At the ML-r2SCAN level, the Hf3Si2/In2AsP(001) interface shows an interfacial energy per unit area (γ_int) of 0.2 J/m^2.
According to ML-r2SCAN, monoclinic BaAgC (C2/m) has an intraband plasma frequency of 3.3 eV.
According to ML-r2SCAN, orthorhombic KTl2Lu3F12 (Cmcm) has an effective hole mass of 7 m0.
According to ML-r2SCAN+rVV10 with HSE06 band edges, Al(001) on a lithium metasilicate-structured Li2SiO3(100) substrate has a Schottky barrier to the conduction band of 2.7 eV.
At the ML-HSE06 level, monoclinic Na4Al2O5 (C2/c) shows a high-frequency relative permittivity of 2.4.
According to ML-r2SCAN+rVV10 with HSE06 band edges, Fm-3m TiC(100) on R-3c InF3(01-12) (remark: this method failed a lab check) has a Schottky barrier to the conduction band of 0.9 eV.
According to ML-HSE06, lithium replacing magnesium in trigonal BaMg5Bi4 (P-3m1) (remark: further charges may be stable) has a (0/−) level relative to the valence band maximum of 0.0 eV.
According to ML-r2SCAN, FrMgGaSeF11 (P21) has an electron band mass of 22 m0.